Estimated by a model fitted to DFT

{"compound": "HfZrO4", "space_group": "Pc", "system": "Sc_Hf-Fe_i complex, an ordered alloy", "method": "ML-HSE06", "binding energy (positive if they attract) (Sc_Hf(-1) + Fe_i(0) → Sc_Hf–Fe_i(-1)) [eV]": 0.18}
{"compound": "Y2O3", "system": "interstitial P atoms [+5], bixbyite", "method": "surrogate r2SCAN", "migration energy [eV]": 2.79}
{"compound": "B1 MgO", "system": "C on O's site next to Sc on Mg's site", "method": "ML-estimated HSE06", "binding energy, neutral complex from neutral partners [eV]": 3.79}
{"compound": "wurtzite GaN", "system": "Ba_Ga-Ca_Ga pair", "method": "ML-HSE06", "remark": "shallow levels aren't counted", "transition level above valence band (+1/0) [eV]": 0.41}
{"compound": "HfO2", "space_group": "Pca21", "system": "substitutional W on the Hf sublattice next to a C_i interstitial", "method": "ML-predicted HSE06", "fixed-charge binding energy (q = +5) [eV]": -0.23}
{"compound": "SnO2", "system": "+4 state of diffusing W interstitials, rutile", "method": "ML-estimated HSE06", "kinetic barrier to long-range diffusion [eV]": 1.81}
{"compound": "beta-Ga2O3", "system": "extra, interstitial Li atom beside a Cd atom occupying a Ga site", "method": "ML-predicted HSE06", "remark": "shallow levels aren't counted", "transition level below conduction band (+2/+1) [eV]": 3.89}
{"compound": "wurtzite AlN", "system": "1NN complex of Al substituting for N with Li occupying one Al site", "method": "surrogate HSE06", "complex binding energy with E_F at the valence band's top [eV]": 5.86}
{"compound": "zinc-blende SiGe", "space_group": "F-43m", "system": "O substituting for Si paired with S on the Si site, an ordered alloy", "method": "ML-HSE06", "remark": "shallow levels aren't counted", "transition level above valence band (+2/+1) [eV]": 0.33}
{"compound": "rhombohedral LaAlO3", "space_group": "R-3c", "system": "extra Cu atom between lattice sites and a single Sc atom replacing La side by side", "method": "estimated HSE06", "complex binding energy, Sc_La(0) + Cu_i(-1) → Sc_La–Cu_i(-1) [eV]": 0.7}
{"compound": "ZrN", "system": "K_N bound to a nearest-neighbour N vacancy, rock-salt", "method": "ML-r2SCAN", "kinetic barrier to long-range diffusion [eV]": 3.4}
{"compound": "α-Al2O3", "system": "substitutional Li on the Al sublattice diffusing with a Al vacancy, q = -5", "method": "surrogate r2SCAN", "energy barrier for diffusion (excluding formation) [eV]": 2.16}
{"compound": "4H-SiC", "space_group": "P63mc", "system": "substitutional Si on the C site next to one Pt atom in place of a host Si atom", "method": "surrogate HSE06", "binding energy (positive if they attract) (Pt_Si(+1) + Si_C(0) → Pt_Si–Si_C(+1)) [eV]": 1.74}
{"compound": "bulk 2H-WS2", "system": "lanthanum replacing a tungsten atom next to a hydrogen atom at an interstitial site", "method": "estimated HSE06", "remark": "shallow levels aren't counted", "ε(0/-1) referenced to the valence band edge [eV]": 0.55}
{"compound": "bixbyite In2O3", "system": "Mo substituting for In paired with a Co atom at an interstitial site", "method": "ML-HSE06", "pair binding energy (Mo_In(+1) + Co_i(+1) + e⁻ → Mo_In–Co_i(+1)) [eV]": -0.09}
{"compound": "alpha-quartz GeO2", "space_group": "P3121", "system": "Fe_Ge substitutional defect directly beside Al occupying one Ge site", "method": "surrogate HSE06", "remark": "shallow levels aren't counted", "0/-1 level below the conduction band minimum [eV]": 3.41}
{"compound": "quartz (SiO2)", "space_group": "P3221", "system": "Al replacing a Si atom next to K in place of one Si atom", "method": "surrogate HSE06", "remark": "shallow levels aren't counted", "transition level above valence band (-1/-2) [eV]": 2.76}
{"compound": "zinc-blende InP", "space_group": "F-43m", "system": "W at a site normally held by In and substitutional Sn on the In site on neighbouring sites", "method": "ML-estimated HSE06", "binding energy (positive if they attract) (Sn_In(+1) + W_In(+2) → Sn_In–W_In(+3)) [eV]": -0.54}
{"compound": "hexagonal La2O3", "system": "one C atom in place of a host O atom next to the P_La substitutional defect", "method": "ML-HSE06", "equilibrium binding energy at mid-gap [eV]": 1.54}
{"compound": "rutile TiO2", "system": "Sb in place of one Ti atom paired with a F atom at an interstitial site", "method": "surrogate HSE06", "pair binding energy (Sb_Ti(+1) + F_i(0) → Sb_Ti–F_i(+1)) [eV]": -0.09}
{"compound": "zinc-blende ZnSe", "system": "Se vacancy directly beside one Si atom in place of a host Zn atom", "method": "ML-predicted HSE06", "remark": "shallow levels aren't counted", "transition level above valence band (+4/+2) [eV]": 0.45}
{"compound": "diamond cubic Si", "space_group": "Fd-3m", "system": "sodium in an interstitial position adjacent to vanadium in an interstitial position", "method": "estimated HSE06", "complex binding energy (Na_i (q = +1) + vanadium_i (q = 0) + e⁻ → (Na_i–vanadium_i) (q = 0), energy released on pairing) [eV]": 0.57}
{"compound": "beta-Si3N4", "space_group": "P63/m", "system": "complex of indium replacing a silicon atom and a Mn_Si substitution", "method": "surrogate HSE06", "remark": "shallow levels aren't counted", "CBM-referenced depth of ε(0/-1) [eV]": 3.93}
{"compound": "ZnTe", "system": "Pt_int, q = 0, zinc-blende", "method": "ML-r2SCAN", "energy barrier for diffusion (excluding formation) [eV]": 0.66}
{"compound": "ZrO2", "space_group": "P42/nmc", "system": "migration of interstitial Ge, tetragonal, charge 0", "method": "estimated r2SCAN", "rate-limiting migration barrier [eV]": 1.27}
{"compound": "wurtzite ZnO", "system": "Al on Zn's site next to As on Zn's site", "method": "ML-HSE06", "remark": "shallow levels aren't counted", "+4/+3 level relative to the VBM [eV]": 0.77}
{"compound": "CdTe", "space_group": "F-43m", "system": "molybdenum migration by the interstitial mechanism, zinc-blende, charge +1", "method": "ML-r2SCAN", "diffusion barrier [eV]": 0.81}
{"compound": "C", "space_group": "Fd-3m", "system": "complex of B substituting for C and Ga on the C site", "method": "ML-estimated HSE06", "binding energy evaluated at mid-gap [eV]": -1.44}
{"compound": "diamond-cubic Ge", "system": "interstitial C next to interstitial Li", "method": "estimated HSE06", "binding energy of the -1 complex [eV]": 0.96}
{"compound": "InGaZnO4", "space_group": "P2/m", "system": "Co_i defect directly beside a vacant Ga site, an ordered alloy", "method": "ML-estimated HSE06", "pair binding energy at total charge +1 [eV]": 3.72}
{"compound": "BAs", "system": "diffusing Hf interstitials in charge state +3, zinc-blende", "method": "estimated HSE06", "activation energy for migration [eV]": 2.53}